Estimates from a network trained on simulations.

We ran ML-DFT-HSE06 on a neutral Se vacancy in AgCrHfSe4 (Cmc21) (Se-rich) and found that its energy of formation is 2.3 eV.
We ran ML-DFT-r2SCAN on a single tellurium impurity atom in Sn (elemental tin) (Fd-3m) and found that its solution energy E_sol (elemental solute reference) is 0.0 eV.
When InSb(110) on top of Ga₂AsP(001) [zincblende (100)] is calculated with ML-r2SCAN+rVV10 with HSE06 band edges, the valence band lineup (InSb measured from Ga₂AsP) is 0.3 eV.
We ran ML-r2SCAN+rVV10 on Ta₃TeSe₄F₃ (P3m1) and found that its CBM effective mass is 1.2 m_e.
When Hf₉MgIn₂SiN₁₆ (C2) is calculated with ML-DFT-r2SCAN, the average lattice thermal conductivity κL at 300 K without isotope scattering (Boltzmann transport equation, r2SCAN) is 7 W/m-K.
We ran ML-HSE06 with spin–orbit coupling on Al0.4375Ga0.5625As0.6875P0.3125/Zn0.1875Mg0.8125S on Ge(110) (remark: this method failed a lab check) and found that its conduction band lineup (Zn₀.₁₈₇₅Mg₀.₈₁₂₅S measured from Al₀.₄₃₇₅Ga₀.₅₆₂₅As₀.₆₈₇₅P₀.₃₁₂₅) is 0.0 eV.
When the O_{N} defect in ThNI (thorium nitride iodide) (P4/nmm) is calculated with ML-DFT-HSE06 (remark: further charges may be stable), the (1+/0) CTL above the VBM is 3.7 eV.
We ran ML-r2SCAN+rVV10 with HSE06 band edges on R-3m Sr2NI(10-14) on P42/mnm TiO2(100) and found that its valence band lineup (Sr₂NI measured from TiO₂) is 2.6 eV.
We ran ML-DFT-r2SCAN on the v_{Rh}× defect in Ir₃Rh₂Al₁₈ (Cmmm) (rhodium-rich environment) and found that its energy of formation is 3.7 eV.
When Li₇N₂Cl (R-3m) is calculated with ML-DFT-r2SCAN, the CBM effective mass is 0.4 m_e.
When Pt on CdS(0001) is calculated with ML-DFT-r2SCAN, the areal energy density of the interface is 0.8 J/m^2.
We ran ML-r2SCAN+rVV10 on the (001) surface of Sc4HfIn5 (P4/mmm) and found that its workfunction is 3.9 eV.
We ran ML-DD-RSH-CAM on the v_{H} defect in LiSr₂MnH₆ (Fm-3m) (remark: further charges may be stable) and found that its (1+/0) CTL above the VBM is 2.0 eV.
We ran ML-r2SCAN+rVV10 on TlKAl₂S₄ (C2) and found that its CBM effective mass is 0.8 m_e.
When RbNdZnO3 (Cmcm) is calculated with ML-r2SCAN+rVV10 (remark: without LO-TO splitting), the top zone-centre optical mode is 625 1/cm.
We ran ML-r2SCAN+U on Ag₂V₄O₉ (Cc) and found that its formation energy per atom is -2.0 eV/atom.
We ran ML-r2SCAN+rVV10 on BaCaTi₂O₆ (Cmcm) and found that its compression modulus is 162 GPa.
When a film of Pd(001) on wolframite-type MgWO₄(−111) is calculated with ML-r2SCAN+rVV10 with HSE06 band edges, the n-type Schottky barrier is 1.3 eV.
We ran ML-r2SCAN+U+rVV10 on PbGe₂Br₆ (P-31m) and found that its mh is 1.1 m_e.
When the (001) surface of Ga2Si2O7 (P21) is calculated with ML-RPBE, the adsorption energy of atomic oxygen at the GGA-RPBE level is 3.2 eV.
When the Se_{O} defect in MgInGaO₄ (R3m) is calculated with ML-DFT-HSE06 (remark: further charges may be stable), the acceptor ionization energy (0/1-) is 4.3 eV.
We ran ML-DFT-HSE06 on Rb2Na24Sc7I28Br19 (Pmma) and found that its optical permittivity ε_opt is 3.3.
We ran ML-DFT-r2SCAN on Sr₂GeO₃ (P6₃) and found that its mh is 1.7 m_e.
We ran ML-DFT-PBEsol on BaCa3Hf2Mg2Pd2 (Pnma) and found that its intrinsic resistivity at 300 K is 95 μΩ-cm.
When Mg₉Al₆Hg₆P₂₈ (C2) is calculated with ML-DFT-r2SCAN, the average lattice thermal conductivity κL at 300 K without isotope scattering (Boltzmann transport equation, r2SCAN) is 2.3 W/m-K.
We ran ML-r2SCAN+rVV10 with HSE06 band edges on a film of Al₃Sc(111) on litharge-type SnO(001) and found that its n-type Schottky barrier is -0.3 eV.
When the Ir(100)/ML GeS junction is calculated with ML-r2SCAN+rVV10, the Wad (unrelaxed) is 3.5 J/m^2.
When amorphous Ta₀.₅₉Si₀.₂₉Al₀.₁₂O₂.₂₃ is calculated with ML-r2SCAN+rVV10 (remark: a learned potential made the glass), the density (d) is 5.6 g/cm^3.
We ran an ML model of a dielectric-dependent hybrid with spin–orbit coupling on the junction between PbTiO₃ and BaTiO₃ (substrate: AgNbO₃(001)) (remark: this method failed a lab check) and found that its conduction band lineup (BaTiO₃ measured from PbTiO₃) is -0.1 eV.
When the Zn_O–O_Zn double antisite in CdZn₇(O₂)₈ (R-3) (charge: 0) is calculated with ML-DFT-r2SCAN, the swap energy ΔE_swap for two nearby atoms is 2.5 eV.
When Nd₂NBr₃ (Pbcn) is calculated with ML-DFT-r2SCAN, the εs is 12.
When the junction between Ba₀.₅Sr₀.₅Hf₀.₅Sn₀.₅O₃ and PbZr₀.₅Hf₀.₅O₃ (substrate: Ba₀.₅Sr₀.₅Hf₀.₇₅Sn₀.₂₅O₃(001)) is calculated with an ML model of a dielectric-dependent hybrid with spin–orbit coupling (remark: this method failed a lab check), the conduction band lineup (PbZr₀.₅Hf₀.₅O₃ measured from Ba₀.₅Sr₀.₅Hf₀.₅Sn₀.₅O₃) is -1.9 eV.